At the ML-HSE06 level, orthorhombic Cs3KRe6(FeN)6S8 in Pmna shows an estimated E_gap of 1.6 eV.
At the ML-r²SCAN level, Mg2PaN3 in C2/m shows an estimated E_gap of 2.3 eV.
At the ML-r²SCAN with HSE06 band edges level, a vacancy on the zinc sublattice in orthorhombic ZnSb2 in Imm2 (remark: further charges may be stable) shows a (0/−) charge transition level above the VBM of 0.1 eV.
At the ML-r²SCAN level, melt-quenched amorphous Zn–Zr–Ga–Ge–O (14.6 at.% Zn, 11 at.% Zr, 7.1 at.% Ga, 6.7 at.% Ge and 60.6 at.% O) (remark: a learned potential made the glass) shows a static dielectric constant ε0 of 15.